## Pt₃Sn(111) coating on X1 oxyorthosilicate-type La₂SiO₅(100)
ML-r²SCAN+rVV10 with HSE06 band edges results
electron barrier: 3.4 eV

## ZrTiAs (Pnma), (210) surface
ML-r2SCAN results
adsorption energy of F by r2SCAN: -2.9 eV

## rhombohedral LiO₃Tc (No. 161)
ML-r2SCAN results
shear modulus: 88 GPa

## Ta4ZnCd4O15 (P-1)
ML-r2SCAN results
hole mass: 4 m_e